Estimates, from a fitted model

# ML-estimated bulk modulus [GPa]
NaBi3 34.5
SrMg(ZrO3)2 158
Cs2Na2TeI6Cl2 10.9
Na3MnS5 27.0
NaAs3S5 19.0
Pmmn GdISc 39.2
PrOs4Ge12 145
Mn2ZnC4S4F6 18.5
Ga2W3N 253
Rb2BaBi2P4O15 46.1
TbSi2Ir3 217
P213 Ge0.58RuSi0.42 193
Ba2FeBiO6 138
Sc2Al3 88
BaCoF6 47.2
EuMoO4 89
HfCoPt 216
RbCu2H3W2O10 55
Au0.6Pd0.4O2 85
C2/c Ti2RuO5 186
Ia-3d In3Rh5O12 202
ReMgTaCr 178
Ca0.92Sr0.08N2 83
Ge0.26Sn0.74Te 34.0